TiFeRuGa (space group Pm) | ML-r2SCAN | plasma frequency: 2.21 eV
intermetallic CuBi6Pd24Au2 (space group Cmmm, orthorhombic) | ML-r2SCAN | plasma frequency: 2.88 eV
Mg2Ir2P (space group P4/mbm) | ML-r2SCAN | plasma frequency: 4.61 eV
PdIrSi (space group Pnma) | ML-r2SCAN | plasma frequency: 3.83 eV
intermetallic Y2MgRu3 (space group P6_3/mmc, hexagonal) | ML-r2SCAN | plasma frequency: 3.33 eV
Pd2CuTe6 (palladium copper telluride) (space group C2/m, monoclinic) | ML-r²SCAN+rVV10 | plasma frequency: 3.76 eV
Np2Cr2C3 (neptunium chromium carbide) (space group C2/m, monoclinic) | ML-r2SCAN | plasma frequency: 1.49 eV
intermetallic Y3Au2Zn9 (space group Immm, orthorhombic) | ML-r2SCAN | plasma frequency: 3.98 eV
intermetallic NiIr (space group Pmma, orthorhombic) | ML-r²SCAN, from the Fermi surface | ⟨ħω_p⟩: 4.79 eV
Ba3Hf2V3InPt4 (space group P3m1) | ML-r2SCAN | plasma frequency: 2.05 eV
Nb2SiSn4Pd (space group P2_1/m, monoclinic) | ML-r2SCAN | plasma frequency: 2.68 eV
ScMgCoGe2 (space group I-4m2) | ML-r2SCAN | plasma frequency: 2.71 eV
intermetallic BaLaGa (space group R-3m, rhombohedral) | ML-r2SCAN | plasma frequency: 1.08 eV
Hf2Nb5Tc (space group Pmm2) | ML-r2SCAN | plasma frequency: 5.06 eV
Mg2Rh3Fe3B4 (magnesium rhodium iron boride) (space group Pm, monoclinic) | ML-r2SCAN | plasma frequency: 2.05 eV
InSb2Se3 (space group P-42m, tetragonal) | ML-r²SCAN+rVV10 | plasma frequency: 3.52 eV
ordered MgZr0.5Hf1.5 (space group Cmmm, orthorhombic) | ML-r2SCAN | plasma frequency: 3.08 eV
intermetallic V3Cr2Ru3 (space group Immm, orthorhombic) | ML-r2SCAN | plasma frequency: 3.92 eV
PbPtSe (lead platinum selenide) (space group Pca2_1, orthorhombic) | ML-r2SCAN | plasma frequency: 0.78 eV
Nb5B2As (space group Pnma, orthorhombic) | ML-r2SCAN | plasma frequency: 2.56 eV
Pd6AlSb2 (space group P-62m) | ML-r2SCAN | plasma frequency: 4.34 eV
Tc10SnGe3W4 (space group Imm2) | ML-r2SCAN | plasma frequency: 3.29 eV
intermetallic Sc3Rh3Al8 (space group Immm, orthorhombic) | ML-r2SCAN | plasma frequency: 3.12 eV
intermetallic MgPtAu2 (space group Pmmn, orthorhombic) | ML-r2SCAN | plasma frequency: 6.01 eV